Estimated by a model fitted to DFT

Within surrogate r²SCAN+rVV10, Pnnm PtGe2(010) on P63mc MoN(10-10) is found to have a work of separation per unit area of 2.64 J m-2.
Within surrogate r²SCAN+rVV10, titanium disilicide (001) [Cmcm] grown on aluminum(110) is found to have a work of separation per unit area of 1.78 J m-2.
silver(111) grown on calcium sulfide (100) was studied in surrogate r²SCAN+rVV10 (remark: this method failed a lab check: work of separation), where its work of separation per unit area equals 0.72 J m-2.
zirconium(0001) grown on copper tungsten sulfide (001) was studied in surrogate r²SCAN+rVV10 (remark: this method failed a lab check: work of separation), where its work of separation per unit area equals 2.23 J m-2.
Within surrogate r²SCAN+rVV10, Fm-3m YP(100) on P4/mmm BaNb4O6(001) is found to have a work of separation per unit area of 1.71 J m-2.
Within surrogate r²SCAN+rVV10, Pm-3m MgAg(110) on Fm-3m PbS(111) (remark: this method failed a lab check: work of separation) is found to have a work of separation per unit area of 0.53 J m-2.
Within surrogate r²SCAN+rVV10, P63/mmc Ti2AlN(0001) on I-42d ZnSiAs2(110) (remark: this method failed a lab check: work of separation) is found to have a work of separation per unit area of 3.15 J m-2.
ZrRu(100) grown on actinium dihydride (110) was studied in surrogate r²SCAN+rVV10, where its work of separation per unit area equals 2.39 J m-2.
Nb3Te(110) grown on potassium(110) was studied in surrogate r²SCAN+rVV10, where its work of separation per unit area equals 0.86 J m-2.
dysprosium(10-11) grown on lanthanum vanadate (010) was studied in surrogate r²SCAN+rVV10 (remark: this method failed a lab check: work of separation), where its work of separation per unit area equals 2.22 J m-2.
Within surrogate r²SCAN+rVV10, Co2MnSi(110) grown on bismuth oxyiodide (001) (remark: this method failed a lab check: work of separation) is found to have a work of separation per unit area of 0.42 J m-2.
FeCo(110) grown on titanium disulfide (0001) was studied in surrogate r²SCAN+rVV10 (remark: this method failed a lab check: work of separation), where its work of separation per unit area equals 1.99 J m-2.
Within surrogate r²SCAN+rVV10, tellurium dioxide (101) grown on magnesium antimonate (001) is found to have a work of separation per unit area of 1.23 J m-2.
Within surrogate r²SCAN+rVV10, I41/amd MoB(001) on F-43m BP(100) (remark: this method failed a lab check: work of separation) is found to have a work of separation per unit area of 4.45 J m-2.
Im-3m Fe(110) on P-3m1 Mg3Sb2(0001) was studied in surrogate r²SCAN+rVV10 (remark: this method failed a lab check: work of separation), where its work of separation per unit area equals 1.84 J m-2.
PtCoO2(0001) grown on thallium bismuth sulfide (0001) was studied in surrogate r²SCAN+rVV10 (remark: this method failed a lab check: work of separation), where its work of separation per unit area equals 1.33 J m-2.
platinum tetrafluoride (110) grown on TaVO5(100) was studied in surrogate r²SCAN+rVV10, where its work of separation per unit area equals 1.51 J m-2.
Within surrogate r²SCAN+rVV10, titanium aluminum carbide 312 (0001) grown on Ta6S(100) is found to have a work of separation per unit area of 3.92 J m-2.
TiRe(100) grown on praseodymium bromide (11-20) was studied in surrogate r²SCAN+rVV10 (remark: this method failed a lab check: work of separation), where its work of separation per unit area equals 0.93 J m-2.
Within surrogate r²SCAN+rVV10, Im-3m Ta(111) on Cmcm ZrTe5(010) is found to have a work of separation per unit area of 2.17 J m-2.
Within surrogate r²SCAN+rVV10, P63/mmc NiSb(10-10) on P6/mmm LaGa2(10-11) is found to have a work of separation per unit area of 1.7 J m-2.
Within surrogate r²SCAN+rVV10, AgMg(110) deposited on zircon-structured scandium phosphate (100) (remark: this method failed a lab check: a work of adhesion's change between two substrates) is found to have an interface separation energy of 0.78 J m-2.
BaHfN2(001) grown on zinc rhodium oxide (100) was studied in surrogate r²SCAN+rVV10, where its work of separation per unit area equals 2.58 J m-2.
cobalt monosilicide (110) grown on silver aluminum selenide (101) was studied in surrogate r²SCAN+rVV10 (remark: this method failed a lab check: work of separation), where its work of separation per unit area equals 1.2 J m-2.